{"formula": "AcCrMoO6", "sg": "P312", "xc": "ML-r2SCAN+U", "valence-band hole effective mass within the ab plane [m_e]": 3.7}